Machine-learning estimates for materials that may not exist (not calculations).

Task: estimate the ML-r²SCAN result for CaMgIr2Ga2 (P-3m1).
Answer: ρλ along the worst axis 47.9 ×10⁻¹⁶ Ω m²